Surrogate-model predictions

## ferroelectric orthorhombic hafnium(IV) oxide, Co–Si defect pair (Co_i–Si_Hf)
estimated HSE results
association energy for Si_Hf[2-] + Co_i[2-] -> (Si_Hf–Co_i)[4-] (isolated defects minus complex): 0.96 eV

## 4H-carborundum, B–Al defect pair (B_Si–Al_C)
ML-HSE results
remark: shallow levels aren't counted
ε(2-/1-) − E_v: 2.52 eV

## hexagonal gallium mononitride, complex of the vanadium interstitial and a Ti-on-Ga substitution
ML-predicted HSE results
association energy for neutral defects (isolated defects minus complex): 1 eV

## alpha-aluminum(III) oxide in R-3c, rhombohedral, Hf–Ca defect pair (Hf_Al–Ca_Al)
ML-estimated HSE results
association energy for Ca_Al[1+] + Hf_Al[1+] -> (Ca_Al–Hf_Al)[2+] (isolated defects minus complex): 0.07 eV